Surrogate-model predictions

| crystal | space group | system | theory | result |
|---|---|---|---|---|
| α-quartz SiO2 | - | Li at a site normally held by Si directly beside the Hf-on-Si substitution | ML-estimated HSE06 | binding energy when E_F lies at mid-gap 1.34 eV |
| wurtzite GaN | P63mc | vacancy of N next to interstitial Li | estimated HSE06 | binding energy (positive if they attract) (v_N(+1) + Li_i(+1) → v_N–Li_i(+2)) -0.19 eV |
| diamond | - | Li_C-P_C complex | ML-predicted HSE06 | binding energy (positive if they attract) (Fermi level at mid-gap) 2.92 eV |
| diamond cubic Si | Fd-3m | nearest-neighbor pair of a nitrogen interstitial and niobium in place of one silicon atom | ML-predicted HSE06 | binding energy (attraction positive) for Nb_Si(+1) + N_i(+1) → Nb_Si–N_i(+2) 0.38 eV |
| α-Al2O3 | - | nearest-neighbor pair of a Te_O substitution and indium replacing an aluminum atom | ML-HSE06 | binding energy (positive if they attract) (In_Al(0) + Te_O(+2) → In_Al–Te_O(+2)) 0.56 eV |
| m-HfO2 | - | substitutional Se on the O site and a single H interstitial side by side | estimated HSE06 | binding energy (positive if they attract) (Se_O(0) + H_i(-1) → Se_O–H_i(-1)) 0.37 eV |
| bulk 2H-WS2 | - | Cl_i interstitial beside Mn on the W site | ML-predicted HSE06 | stabilization energy of the pair in Mn_W(0) + Cl_i(0) → Mn_W–Cl_i(0) 1.09 eV |
| β-Ga2O3 | C2/m | first-neighbour pair formed by the Li_i defect and Cd on the Ga sublattice | estimated HSE06 | association energy for Cd_Ga(-1) + Li_i(+1) → Cd_Ga–Li_i(0) 0.63 eV |
| zinc-blende InP | F-43m | interstitial C next to interstitial F | ML-predicted HSE06 | binding energy with pair and constituents neutral 1.56 eV |
| cubic Sc2O3 | - | Sn on Sc's site next to interstitial K | estimated HSE06 | pair binding energy (Sn_Sc(-1) + K_i(0) → Sn_Sc–K_i(-1)) 0.46 eV |
| crystalline InGaZnO4, with Ga and Zn ordered in rows | - | S_O-Y_Ga pair | estimated HSE06 | binding energy evaluated at the conduction band's bottom -0.05 eV |
| Hf0.5Zr0.5O2 in hafnia's polar orthorhombic form, with Hf and Zr in alternate (001) planes | - | Be on Hf's site next to Zn on Zr's site | estimated HSE06 | complex binding energy, Be_Hf(-1) + Zn_Zr(-1) → Be_Hf–Zn_Zr(-2) 0.98 eV |
| 4H-SiC | - | Li_i interstitial beside a missing C atom | ML-estimated HSE06 | binding energy of the neutral pair 2.78 eV |
| wurtzite AlN | - | As_Al-Fe_i pair | ML-HSE06 | stabilization energy of the pair in As_Al(-1) + Fe_i(0) → As_Al–Fe_i(-1) 1.37 eV |
| cubic BN | - | Zr_B-Cu_i pair | ML-HSE06 | fixed-charge binding energy for Zr_B(-1) + Cu_i(-1) → Zr_B–Cu_i(-2) 1.46 eV |
| bixbyite Y2O3 | - | Ca_Y-Te_O pair | ML-HSE06 | binding energy (positive if they attract) (Fermi level at mid-gap) 0.47 eV |
| monoclinic ZrO2 | P21/c | Sr substituting for Zr in the first coordination shell of one W atom in place of a host Zr atom | ML-predicted HSE06 | binding energy (positive if they attract) (between neutral defects) 4.99 eV |
| beta-Si3N4 | - | N monovacancy directly beside the K_Si substitutional defect | ML-predicted HSE06 | binding energy (positive if they attract) (between neutral defects) 6.03 eV |
| wurtzite BeO | - | Ta_Be substitutional defect next to a single C atom replacing Be | ML-estimated HSE06 | complex binding energy, C_Be(+2) + Ta_Be(+3) → C_Be–Ta_Be(+5) -3 eV |
| germanium | - | Te on the Ge site beside Te at a Ge site | ML-HSE06 | E_B (neutral) -0.13 eV |
| rutile (TiO2) | - | nearest-neighbor pair of a Fe_i interstitial and a Nb_Ti substitution | ML-predicted HSE06 | binding energy when E_F lies at the host's own trapped hole's level -0.07 eV |
| HfSiO4 | I41/amd | Re_Hf-Si_Hf complex | estimated HSE06 | binding energy associated with Re_Hf(-3) + Si_Hf(-2) → Re_Hf–Si_Hf(-5) -0.88 eV |
| rhombohedral perovskite LaAlO3 | - | one Ti atom in place of a host Al atom immediately neighbouring substitutional Zn on the Al site | estimated HSE06 | binding energy (positive if they attract) (Ti_Al(+1) + Zn_Al(0) → Ti_Al–Zn_Al(+1)) 0.16 eV |
| fluorite CaF2 | - | complex of an O_F substitution and substitutional Si on the Ca sublattice | ML-predicted HSE06 | binding energy of the pair in charge state +3 0.05 eV |